Estimates, from a fitted model

For each compound: ML-estimated Debye temperature θ_D [kelvins]; ML-estimated bulk modulus B [GPa]
Pb₁.₇Ge₀.₃Pd 157, 80
P6/mmm EuNi₁₀Sm 344, 130
P6₃/mmc Y₀.₆Ce₀.₄ 172, 31
VBCoC₂ 701, 250
Si₃Ta₂Ga₁₈ 267, 79
Sr₆Cd₆Cu₅As₁₀O₁₈ 289, 73
CaIrGe3 250, 100
GaCo3Ge 413, 170